Estimated by a model fitted to DFT

According to ML-estimated r2SCAN+rVV10, tetragonal ZnSnSb2(100)/cubic NaI(100) has an ideal work of separation of 0.22 J m-2. At the ML-estimated r2SCAN+rVV10 level, orthorhombic NiB(010)/cubic NbO(110) shows an ideal work of separation of 1.64 J m-2. According to ML-estimated r2SCAN+rVV10, tetragonal TiAl(110)/tetragonal CoPt(001) has an ideal work of separation of 4.51 J m-2. At the ML-estimated r2SCAN+rVV10 level, Fd-3m LuRh2(110) on R-3m Ti5Al2C3(0001) shows an ideal work of separation of 4.58 J m-2. At the ML-estimated r2SCAN+rVV10 level, cubic YSb(100)/cubic Pd16S7(110) shows an ideal work of separation of 2 J m-2. According to ML-estimated r2SCAN+rVV10, Pm-3m HoTl(100) on P63/mmc Zn(0001) has an ideal work of separation of 2.13 J m-2. According to ML-estimated r2SCAN+rVV10, orthorhombic V6Si5(110)/hexagonal NdGa2(0001) has an ideal work of separation of 3.05 J m-2. At the ML-estimated r2SCAN+rVV10 level, cubic TmIn3(110)/TaN(10-10) [P-6m2] shows an ideal work of separation of 1.85 J m-2. At the ML-estimated r2SCAN+rVV10 level, Pm-3m TmAu(100) on Fm-3m RbBr(100) (remark: this method failed a lab check: work of separation) shows an ideal work of separation of 0.54 J m-2. According to ML-estimated r2SCAN+rVV10, P42/mnm MoO2(100) on Pm-3m SrHg(111) has an ideal work of separation of 1.93 J m-2. According to ML-estimated r2SCAN+rVV10, cubic PdCu3(110)/trigonal Ti2O(0001) has an ideal work of separation of 4.6 J m-2. According to ML-estimated r2SCAN+rVV10, P63/mmc Re(10-11) on P63/mmc Cr2AlC(10-10) has an ideal work of separation of 3.34 J m-2. According to ML-estimated r2SCAN+rVV10, cubic NdPdBi(100)/cubic NaBr(100) has an ideal work of separation of 0.38 J m-2. At the ML-estimated r2SCAN+rVV10 level, hexagonal BaAg5(11-21)/orthorhombic Ir2Si(010) shows an ideal work of separation of 2.44 J m-2. According to ML-estimated r2SCAN+rVV10, orthorhombic Co2Si(100)/cubic NdCd(110) has an ideal work of separation of 3.67 J m-2. According to ML-estimated r2SCAN+rVV10, Au(111) on Ta-ended Ta2B(001) (CuAl2 structure) (remark: this method has passed no lab check, and failed one on pairs that react) has an ideal work of separation of 4.06 J m-2. At the ML-estimated r2SCAN+rVV10 level, hexagonal Os(0001)/cubic GeTe(110) (remark: this method failed a lab check: work of separation) shows an ideal work of separation of 2.35 J m-2. At the ML-estimated r2SCAN+rVV10 level, rhombohedral Bi(01-12)/monoclinic Pt5Se4(001) shows an ideal work of separation of 0.88 J m-2. According to ML-estimated r2SCAN+rVV10, trigonal Ni2In3(10-10)/orthorhombic Ta5B6(010) has an ideal work of separation of 4.02 J m-2. According to ML-estimated r2SCAN+rVV10, cubic TbTe(100)/hexagonal MoTe2(0001) (remark: this method failed a lab check: work of separation) has an ideal work of separation of 0.56 J m-2. At the ML-estimated r2SCAN+rVV10 level, a Ti(0001) coating on Ta2C(01−11) (anti-CdI2 type) (remark: this method has passed no lab check, and failed one on pairs that react) shows an ideal work of separation of 4.41 J m-2. According to ML-estimated r2SCAN+rVV10, trigonal Ba5Ta4O15(0001)/tetragonal BaCu2O2(100) has an ideal work of separation of 1 J m-2. At the ML-estimated r2SCAN+rVV10 level, cubic MgPd(100)/rhombohedral B6As(10-11) (remark: this method failed a lab check: work of separation) shows an ideal work of separation of 2.9 J m-2. According to ML-estimated r2SCAN+rVV10, Fm-3m YP(100) on I4/mmm Pt2Si(101) has an ideal work of separation of 1.9 J m-2.